Formula & Space group & Case & Functional & Heat-capacity-weighted anharmonic phonon linewidth as a percentage of frequency \\
\hline
silver beryllium indium oxide (AgBe2InO4) & I-42m, No. 121 & T = 300 K & ML-r²SCAN+rVV10 & 1.89 \\
RbNbSBr4 & P4/n & at 300 K & ML-DFT-r2SCAN & 5.80 \\